Machine-learning estimates

[ML-r2SCAN] Sc2Ni16Ga [R3m, No. 160]: density of states at the Fermi level = 1.03 per eV per atom